{"compound": "Os (0001)/single-layer PtTe2 junction", "method": "ML-r2SCAN+rVV10 with HSE06 band edges", "remark": "this method failed a lab check", "n-type Schottky barrier [eV]": 1.02}
{"compound": "Mg15Zr25C3N2", "space_group": "C2/m", "method": "ML-r2SCAN", "αV/3 at 300 K [×10⁻⁶ K⁻¹]": 9.3}
{"compound": "Cs3Po2PPtPb", "space_group": "P-1", "method": "ML-r2SCAN", "optical dielectric constant calculated with r2SCAN": 7.07}
{"compound": "CdInPS", "space_group": "R3m", "system": "lithium on the cadmium site", "method": "ML-DD-RSH-CAM", "remark": "further charges may be stable", "acceptor ionization energy (-/0) [eV]": 0.19}
{"compound": "Be2TiO4", "space_group": "P4_122", "method": "ML-B3LYP", "clamped-ion dielectric permittivity ε(∞)": 3.92}
{"compound": "Zn2SnAs2Se", "space_group": "Ama2", "method": "ML-r2SCAN and r2SCAN+rVV10", "static dielectric constant": 13.2}
{"compound": "ScAl3 (110) contact on TlSe (110)", "method": "ML-r2SCAN+rVV10 with HSE06 band edges", "remark": "this method failed a lab check", "n-type Schottky barrier [eV]": 0.06}
{"compound": "a-La0.56Zr0.2W0.19Si0.05O1.486N0.283", "method": "ML-r2SCAN+rVV10", "remark": "a learned potential made the glass", "mass per unit volume [g/cm^3]": 6.21}
{"compound": "Ba3AgIn2", "space_group": "Cmmm", "method": "ML-r2SCAN", "plasma frequency [eV]": 3.61}
{"compound": "HfCuAgAl", "space_group": "P-3m1", "method": "ML-r2SCAN", "plasma frequency [eV]": 3.70}
{"compound": "a-Al2O3 with a V3Zr overlayer", "method": "ML-r2SCAN", "remark": "a learned potential made the glass", "work of separation with slabs frozen at the interface geometry [J m-2]": 3.44}
{"compound": "KTaO3 (110)/AgAlO2 (10-10) heterojunction", "method": "ML-r2SCAN+rVV10 with HSE06 band edges", "hole barrier from KTaO3 into AgAlO2 [eV]": -1.76}
{"compound": "a-Ge24Si26As19Se31 (at.%)", "method": "ML-r2SCAN", "remark": "a learned potential made the glass", "zero-frequency dielectric constant": 13.5}
{"compound": "Li2MgSiTe4", "space_group": "I-42m", "method": "ML-r2SCAN", "optical dielectric constant calculated with r2SCAN": 5.72}
{"compound": "IrGe2", "space_group": "Pnma", "system": "(001) facet", "method": "ML-r2SCAN", "work function Φ [eV]": 4.67}
{"compound": "BaKSCl", "space_group": "P4/nmm", "system": "(101) facet, from the bulk band edges", "method": "ML-HSE06", "IP [eV]": 5.16}